Estimates for ideal, clean interfaces

Calculations on tetragonal W$_{5}$Si$_{3}$ (100)/cubic YSb (100) with surrogate r2SCAN+rVV10 yield a work of separation of 1.7 J/m².